Estimated by a model fitted to DFT

## 2H-AlN, Mn occupying one Al site with Ag occupying one Al site as its nearest neighbour
estimated HSE06 results
energy lowering upon pairing, Ag_Al(0) + Mn_Al(+2) → Ag_Al–Mn_Al(+2): 0.4 eV

## β-Si3N4, nearest-neighbour pair of substitutional Hf on the Si site and Sn at a site normally held by Si
ML-estimated HSE06 results
energy released by the reaction Hf_Si(0) + Sn_Si(0) → Hf_Si–Sn_Si(0): -0.1 eV

## α-quartz SiO2, interstitial C next to interstitial Cr
surrogate HSE06 results
binding energy (positive if they attract) (C_i(0) + Cr_i(+1) → C_i–Cr_i(+1)): 2.04 eV

## bixbyite In2O3 (space group Ia-3), F substituting for O and a single Ni interstitial side by side
estimated HSE06 results
energy gain upon F_O(+1) + Ni_i(+1) → F_O–Ni_i(+2): -0.4 eV

## HfZrO4 (space group Pc), single Ga atom replacing Hf and Si occupying one Zr site on neighbouring sites, an ordered alloy
ML-HSE06 results
pair binding energy at total charge 0: 0.61 eV

## alpha-quartz GeO2 (space group P3121), S on O's site next to S on O's site
ML-HSE06 results
pair binding energy at total charge 0: 0.17 eV

## alpha-SnO (space group P4/nmm), nearest-neighbour configuration of interstitial Mn and Sn on the O sublattice
ML-HSE06 results
binding energy in the neutral charge state: 0.75 eV

## fluorite CeO2, Ga in place of one O atom next to a vacancy on the Ce site
surrogate HSE06 results
binding energy in the neutral charge state: 7.24 eV

## B4 ZnO, H_i interstitial beside a hafnium atom occupying a zinc site
surrogate HSE06 results
binding energy evaluated at mid-gap: -0.91 eV

## rutile TiO2, Zn on Ti's site next to interstitial N
estimated HSE06 results
energy gain upon Zn_Ti(0) + N_i(+4) → Zn_Ti–N_i(+4): 0.7 eV

## germanium, Hf on Ge's site next to Zn on Ge's site
ML-predicted HSE06 results
Fermi-level-dependent binding energy at mid-gap: 0.05 eV

## monoclinic ZrO2, Y occupying one Zr site directly beside a vacancy on the Zr sublattice
surrogate HSE06 results
charge-conserving binding energy for Y_Zr(-1) + v_Zr(-2) → Y_Zr–v_Zr(-3): 0.07 eV

## InGaZnO4 (space group P2/m), Y substituting for Zn beside B on the In site, an ordered alloy
estimated HSE06 results
binding energy for B_In(0) + Y_Zn(+1) → B_In–Y_Zn(+1): 0.41 eV

## rock-salt MgO, Hf at a Mg site paired with a Ni atom at an interstitial site
ML-estimated HSE06 results
binding energy (Fermi level at the valence band's top): -2.32 eV

## fluorite CaF2, one Si atom in place of a host F atom immediately neighbouring one Si atom in place of a host Ca atom
surrogate HSE06 results
energy lowering upon pairing, Si_Ca(+2) + Si_F(+3) → Si_Ca–Si_F(+5): 1.01 eV

## corundum (Al2O3), Fe on Al's site next to Lu on Al's site
ML-estimated HSE06 results
binding energy (positive if they attract) (Fermi level at mid-gap): 0.16 eV